Ta₃Nb₂Pt (space group P4/mmm) / ML-r2SCAN / Q_LSP (−ε′/ε″) at 633 nm: 0.4